Estimates, from a fitted model

For each compound: ML-estimated band-gap energy [eV]; ML-estimated highest zone-center phonon frequency [cm-1]; ML-estimated formation enthalpy [eV/atom]; ML-estimated bulk modulus [GPa]
Nb3Cr2NO12 2.4 1023 -2.4 126
K$_2$SrS$_4$Sn 3.2 354 -1.4 24.1
Ta$_2$Pd$_{0.25}$Ni$_{0.75}$Se$_2$S$_4$ 0.57 412 -0.9 52
WOSe 1.4 588 -1.3 79
P$_{0.99}$Ge$_{0.01}$ 0.8 497 -0.02 23.7
Y5ErW2O15 3.8 852 -3.4 154
ErBS3 2.8 840 -1.4 70
GaBi$_{0.05}$As$_{0.95}$ 1.1 269 -0.38 73
Sr$_3$Nb$_2$S$_9$ 1.8 441 -1.6 45.0
NaNdAl$_4$S$_8$ 3.3 508 -1.6 41.8
Sn$_{0.5}$Al$_{0.5}$O$_2$ 4.6 822 -2.5 222
CuCs$_{0.9}$Ga$_{0.1}$Te$_2$ 0.56 209 -0.57 19.8
Ca₂Si₂PtPbO₉ 2.5 981 -2.5 103
La$_2$In$_6$H$_6$O$_{15}$ 3.7 1972 -1.9 108
Ag$_{2.05}$Ba$_6$Sn$_{4.95}$S$_{16}$ 2.1 382 -1.3 37.7
La0.9Y0.1VO4 3.4 884 -3.2 105
Nd$_{10}$S$_{19}$ 2.0 352 -2.1 82
In$_{1.93}$Sn$_{0.07}$O$_3$ 3.6 669 -1.9 176
LiSSmTe 2.1 305 -1.8 43.2
SbS$_2$ 1.7 427 -0.25 29.3
SrTmCuS3 2.5 294 -1.9 64
CaCdCu2S4 1.8 354 -0.9 64
VSiTe$_3$ 0.39 510 -0.39 36.5
Rb$_2$Ba$_4$ZnBr$_{10}$Cl$_2$ 5.8 215 -2.3 19.9